Neural-network predictions:

ML-HSE06 + spin-orbit coupling run on In₀.₈₇₅Ga₀.₁₂₅As/Al₀.₃₇₅Ga₀.₆₂₅Sb, (110) orientation, at the in-plane lattice constant of InAs (remark: this method failed a lab check) finished: electron barrier from the first layer into the second = 1.26 eV
ML-HSE06 + spin-orbit coupling run on In₀.₅₆₂₅Al₀.₄₃₇₅As/In₀.₅Al₀.₅As₀.₅P₀.₅, (001) orientation, at the in-plane lattice constant of GaSb (remark: this method failed a lab check) finished: electron barrier from the first layer into the second = 0.28 eV